Hf(0001) on Ta-ended Ta2N(10−11) (ε-Fe2N structure); ML-r²SCAN+rVV10 (remark: this method failed a lab check); work of separation W$_{sep}$: 4.41 J/m²
orthorhombic Fe$_3$MgNbW$_2$Zn$_2$ (space group No. 74); ML-r²SCAN, from the Fermi surface; directionally averaged Drude plasma energy: 2.35 eV
La(111) on N-ended TaN(10−12) (tungsten carbide structure); ML-r²SCAN+rVV10 (remark: this method failed a lab check); work of separation W$_{sep}$: 3.04 J/m²
orthorhombic Cu$_5$RhZr$_6$ (space group No. 65); ML-r2SCAN; resistivity ρ at 300 K: 79 μΩ cm
hexagonal Ba$_3$FeO$_3$P (space group No. 194), O antisite on the P site (O$_\text{P}$), in the growth environment that most promotes this defect; ML-r²SCAN with HSE06 band edges (remark: further charges may be stable); energy of defect formation with the Fermi level at the gap centre: 1.67 eV
rhombohedral NSn$_3$Te (space group No. 161); ML-r2SCAN; resistivity ρ at 300 K: 82 μΩ cm
monoclinic C$_{11}$H$_{14}$Cl$_2$O (space group No. 4), Zn atom occupying a Cl lattice site (Zn$_\text{Cl}$); ML-HSE06 (remark: further charges may be stable); acceptor ionization energy (0/-1): 3.89 eV
YFeO$_3$ (110) (Pnma) on MnO (100) (Fm$\bar{3}$m); ML-r²SCAN+rVV10 (remark: this method failed a lab check); work of separation W$_{sep}$: 1.51 J/m²
MnCoNi2 (space group P4/mmm), (111) surface; ML-r2SCAN; work function φ: 4.78 eV
interface between Ni$_2$In and diamond (100); ML-r2SCAN; interface energy E$_{int}$: 3.70 J/m²
(01$\bar{1}$)-oriented triclinic Ge$_2$O$_6$Ti surface (space group No. 2); ML-r2SCAN; IP: 8.40 eV
tetragonal Bi$_2$DyIO$_4$ (space group No. 123), Zr atom occupying a Dy lattice site (Zr$_\text{Dy}$); ML-r²SCAN with HSE06 band edges (remark: further charges may be stable; 4f levels left out); donor level (+1/0) above E$_v$: 2.12 eV
CaNdCo2 (space group R3m); ML-r2SCAN; plasma frequency ω$_p$: 2.11 eV
triclinic C$_{17}$H$_{17}$N$_3$O$_3$ (space group No. 2); ML-r2SCAN; estimated E$_{gap}$: 2.49 eV
Mg6AuIn (space group Pmm2); ML-r²SCAN+rVV10; K$_0$: 52 GPa
monoclinic Mo$_8$O$_{15}$Re (space group No. 8); ML-r²SCAN+rVV10; heat of formation: -1.88 eV atom⁻¹